ML-r²SCAN+rVV10 gives UCaK2Te4 (P2/m, no. 10) a hole mass of 1.48 m_e.
ML-DFT (r2SCAN) predicts that an AlOsHf2(331) slab (Fm-3m, no. 225) has a work function of 4.03 eV.
ML-hybrid DFT (HSE06) predicts that CeNa2S3 (Cmce, no. 64) has an electronic permittivity of 5.34.
ML-r²SCAN+rVV10 predicts that titanium hafnium strontium tantalum oxide glass (Hf/(Ti+Hf+Sr+Ta) = 0.31, Sr/(Ti+Hf+Sr+Ta) = 0.11, Ta/(Ti+Hf+Sr+Ta) = 0.05) (remark: a learned potential made the glass) has a Young's modulus of 116 GPa.
ML-DFT (r2SCAN) predicts that the (100) surface of HgAl2 (Fd-3m) has a work function of 4.19 eV.
ML-r²SCAN+D4 gives Ca2Hf7Bi2Ru2O22 (P-1) a predicted band gap of 0.72 eV.
ML-r²SCAN+rVV10 gives RbNa2TlAs4P2S2 (C2/m) a predicted band gap of 1.08 eV.
ML-r²SCAN+rVV10 with HSE06 band edges gives a film of tetragonal Tb2O2Te(103) on cubic BaSnO3(110) (remark: 4f levels left out) a valence offset (film less substrate) of 2.72 eV.